A fitted model's guesses for known or invented materials:

crystal	space group	method	birefringence at long wavelengths
Cs2Mg3SnF12	No. 166	ML-r2SCAN shifted to the HSE06 gap	0.0052
C6H4BF3N2Se	No. 2	ML-r2SCAN shifted to the HSE06 gap	0.78